Machine-learning estimates, not calculations

1. gallium(III) arsenide (GaAs), interstitial cadmium diffusion, q=0: ML-estimated r2SCAN migration barrier 0.85 eV
2. MgO (Fm-3m), Pt migration by the interstitial mechanism, rock-salt, charge +2: ML-estimated r2SCAN migration barrier 1.19 eV
3. rutile germania, interstitial indium diffusion, q=+3: ML-r2SCAN migration barrier 0.64 eV
4. aluminum arsenide (AlAs), interstitial nitrogen diffusion, q=+1: ML-predicted r2SCAN migration barrier 1.71 eV